Values estimated by a neural network for real and hypothetical materials.

When R-3m KPrTe2(10-14) on I-42m Ag2ZnSnS4(001) is calculated with ML-r2SCAN+rVV10 with HSE06 band edges (remark: 4f levels left out), the valence offset (film less substrate) is 0.40 eV.